BaSb₂Se₄ in #14
functional: ML-r2SCAN+rVV10
conduction-band effective mass: 0.64 m₀

cesium thallium cadmium chloride (CsTl₂CdCl₅) in #71
functional: ML-r2SCAN+rVV10
conduction-band effective mass: 0.63 m₀

calcium cerium niobium oxide (Ca₂CeNbO₆) in #152
functional: ML-r2SCAN+U
conduction-band effective mass: 2.65 m₀

strontium calcium tungsten oxide (Sr₂CaWO₆) in #156
functional: ML-r2SCAN+rVV10
conduction-band effective mass: 1.39 m₀